Values estimated by a neural network for real and hypothetical materials (not first-principles results):

[ML-r2SCAN+rVV10] As1 Br9 Cu1 Rh1 Tl1 [No. 1]: theoretical density = 5.1 g cm⁻³